Estimates, from a fitted model

# ML-estimated static dielectric constant; ML-estimated coefficient of thermal conductivity [W/(cm K)]; ML-estimated Debye temperature θ_D [K]; ML-estimated high-frequency dielectric constant; ML-estimated volume per atom [Å³]
MgAlGeO4(OH) is 7.7, 0.051, 660, 2.90, 9.65
PtI is 9.6, 0.159, 128, 8.9, 26.6
BrO2 is 6.3, 0.0315, 200, 4.01, 16.92
Ni2S3O8 (C2/c, monoclinic) is 6.1, 0.0430, 400, 3.22, 12.22
La2PbNiO6 is 21.1, 0.0209, 338, 5.2, 13.14
Be5Ni3O8 is 9.4, 0.153, 807, 3.61, 7.99
TlAs2O5 is 12.3, 0.0228, 276, 3.66, 15.02
C(HSbO3)2 is 12.7, 0.0127, 258, 3.61, 12.61
Cr1.8Fe0.2NiO4 is 11.4, 0.070, 517, 4.98, 10.14
Al2Cu2O5 is 9.3, 0.064, 577, 3.80, 9.95
CrGe5SO7 is 10.4, 0.0307, 353, 4.61, 15.63
Sr4LaBi3O10 is 26.6, 0.0102, 285, 4.57, 17.52
KY3O8 (Pnma, orthorhombic) is 11.0, 0.0288, 442, 3.31, 13.39
Cs2Au3Br2Cl9 is 5.6, 0.0054, 110, 3.84, 30.6
Ca2MgMoO6 is 19.7, 0.0331, 565, 4.34, 11.52
Pb0.5Ba0.5O is 26.5, 0.0132, 205, 4.93, 20.2
Al2CrZn3O9 is 9.0, 0.0384, 481, 3.49, 12.32
F6Fe is 5.1, 0.0188, 234, 2.82, 13.14
Cs2P3O8 is 5.7, 0.0144, 257, 2.27, 18.09
Hf3ZrO8 is 21.4, 0.0471, 492, 4.53, 11.49
YbB4H2BrO8 is 7.1, 0.0475, 481, 2.86, 10.56
As3Ir4F27 is 4.27, 0.0201, 213, 2.51, 13.28
Cs2P2H2S7 (C2/c, monoclinic) is 6.4, 0.0093, 156, 3.62, 26.5
NaCo0.28Sn1.72O4 is 11.0, 0.0323, 447, 3.45, 12.40